According to ML-r2SCAN + spin-orbit coupling, Na3PaSe4 (Cmmm) has a valence-band spin-splitting coefficient α of 0.000 eV Å.